Estimates from a network trained on simulations for known or invented materials (not simulated directly)

Calculations on U₂CsO₆ [P4mm] with ML-r2SCAN+U yield an enthalpy of formation of -3.21 eV atom⁻¹.
With ML-r2SCAN+rVV10 with HSE06 band edges, we obtain for Ni(001) on TiO2-ended BaTiO3(001) (cubic perovskite structure) an n-type Schottky barrier height of 0.14 eV.
With ML-r2SCAN and r2SCAN+rVV10, we obtain for Ra2TiS4 [Pnma] a static k value of 13.5.
With ML-r2SCAN meta-GGA, we obtain for BaSr₄Ca₁₄Ge₃Rh [C222] a room-temperature resistivity of 46.4 μΩ-cm.
Calculations on CaZrO3/K0.5Na0.5Ta0.25Nb0.75O3 on Ba0.5Ca0.5HfO3(001) with an ML model of a dielectric-dependent hybrid with spin–orbit coupling (remark: this method failed a lab check) yield a conduction band step from CaZrO₃ to K₀.₅Na₀.₅Ta₀.₂₅Nb₀.₇₅O₃ of -2.49 eV.
With ML-r2SCAN meta-GGA, we obtain for Ir and Y on each other's sites in Y3Ir8B6 [Fmmm] (charge: 0) an antisite pair formation energy (nearby sites) of 5.04 eV.
With ML-r2SCAN meta-GGA, we obtain for BiMnZr₄AsO₁₂ [P1] a high-frequency dielectric constant of 5.31.
Calculations on CoAl(110) on YVO4(110) (zircon structure) with ML-r2SCAN+rVV10 with HSE06 band edges yield an n-type Schottky barrier height of 0.38 eV.
Calculations on a neutral nitrogen vacancy defect in ZnTiN [P-3m1] (N-rich) with ML-r2SCAN meta-GGA yield an E_f of 3.40 eV.
Calculations on La₃SbO₂(101) surface [I4/mmm] with ML-r2SCAN+rVV10 yield a vacuum work function of 2.64 eV.
With ML-r2SCAN+rVV10, we obtain for 2L-CaCl₂O₄ (remark: this method failed a lab check) a separation work of 0.309 J/m².
With ML-r2SCAN+rVV10, we obtain for monolayer WSe2 on CuZn(110) a work of adhesion W_adh for rigid separation of 0.56 J/m².
With ML-HSE06 hybrid DFT, we obtain for Cs2CaAs6H6Pt5 [Ima2] a predicted energy band gap of 0.95 eV.
Calculations on amorphous Ta23Ge6Ga36Se35 with ML-r2SCAN+D3 (remark: a learned potential made the glass) yield a predicted gap without tail states of 1.98 eV.
Calculations on TaB₂ on a N-terminated diamond(110) substrate with ML-r2SCAN meta-GGA yield a γ_int of 5.07 J/m².
With ML-r2SCAN meta-GGA, we obtain for Mo₂B on a diamond(111) substrate a γ_int of 3.79 J/m².
Calculations on the (221) surface of V3Te [Pm-3n] with ML-r2SCAN meta-GGA yield a specific surface energy of 1.94 J/m².
Calculations on Bi₂S₃(001) surface [Pnma] (from the bulk band edges) with ML-r2SCAN+rVV10 yield an IP of 5.96 eV.
Calculations on amorphous Si60Al24La16 oxynitride with 31% N with ML-r2SCAN with HSE06's shift (remark: a learned potential made the glass; this method failed a lab check) yield a predicted Tauc optical gap of 5.15 eV.
With ML-r2SCAN meta-GGA, we obtain for SnTi₆Pb₂Mg₃O₁₈ [Amm2] a G of 44.3 GPa.
Calculations on Pr₆Zr₂Hf [C2/m] with ML-r2SCAN+rVV10 yield a bulk modulus of 43.0 GPa.
With ML-r2SCAN+rVV10, we obtain for GeTeS [C2/c] a conduction-band effective mass of 0.56 m_0.
With ML-r2SCAN, from the Fermi surface, we obtain for Al₄Fe [Cm] a mean plasma frequency of 2.06 eV.
With ML-r2SCAN+rVV10, we obtain for SnPbPt₂Th₂ [P-4m2] a G of 46.5 GPa.
With ML-HSE06 hybrid DFT, we obtain for the (02-3) surface of Zn2MnSnO6 [P-1] (from the bulk band edges) an IP of 7.97 eV.
Calculations on single-layer MoSSe (Se side down) in contact with Ir(111) with ML-r2SCAN+rVV10 with HSE06 band edges (remark: this method failed a lab check) yield an n-type Schottky barrier height of 1.02 eV.
With ML-r2SCAN with HSE06 band edges, we obtain for CrB on a Ge(110) substrate (remark: this method failed a lab check) an n-type Schottky barrier height of 0.45 eV.
With ML-r2SCAN+rVV10, we obtain for Er₂Ba₃O₅I₂ [I4/mmm] a bulk modulus of 52 GPa.
Calculations on the ZrB₂(10-11)/ZnF₂(110) interface, coincidence cell 3 with ML-r2SCAN+rVV10 with HSE06 band edges (remark: this method failed a lab check) yield an n-type Schottky barrier height of 1.27 eV.
Calculations on SnK₂O₃ [C2/c] with ML-HSE06 hybrid DFT yield a predicted energy band gap of 3.85 eV.
Calculations on CeLiClF₄(20-3) surface [C2/m] with an ML model of the study of adsorption in HSE06+D4 (starting from r2SCAN+rVV10's structures) yield an energy of adsorption of hydrogen from D4-corrected HSE06 of -1.02 eV.
With ML-r2SCAN meta-GGA, we obtain for TlY₃(10-11) surface [P3] an adsorption energy E_ads of H at the r2SCAN level of -1.21 eV.